Estimates for ideal, clean interfaces

Im3̄m Nb(110) grown on R3̄m KHoS₂(101̄4) by surrogate r2SCAN+rVV10 (remark: this method failed a lab check: work of separation) → work per unit area to separate the interface into two free surfaces 1.59 J/m²
Fm3̄m NbN(100) grown on Fm3̄m InTe(111) by surrogate r2SCAN+rVV10 → work per unit area to separate the interface into two free surfaces 1.06 J/m²
Pnnm PtGe₂(110) grown on F4̄3m ScAuSn(100) by surrogate r2SCAN+rVV10 (remark: this method failed a lab check: work of separation) → work per unit area to separate the interface into two free surfaces 1.77 J/m²
Sb(0001) on PtSi(210) (MnP structure) by surrogate r2SCAN+rVV10 (remark: this method has passed no lab check, and failed one on pairs that react) → reversible work per unit area to separate the interface into two free surfaces 0.84 J/m²
I41/amd Mo2N(100) on Fd-3m ZrW2(110) by surrogate r2SCAN+rVV10 → work per unit area to separate the interface into two free surfaces 4.3 J/m²
P63/mmc ZrNi3(0001) on Fm-3m Rh(111) by surrogate r2SCAN+rVV10 → work per unit area to separate the interface into two free surfaces 5.26 J/m²
Fm3̄m BaTe(100) grown on I4̄2d SiO₂(100) by surrogate r2SCAN+rVV10 → work per unit area to separate the interface into two free surfaces 1.43 J/m²
P2₁3 RhSi(100) grown on P3̄m1 MgBr₂(0001) by surrogate r2SCAN+rVV10 (remark: this method failed a lab check: work of separation) → work per unit area to separate the interface into two free surfaces 0.34 J/m²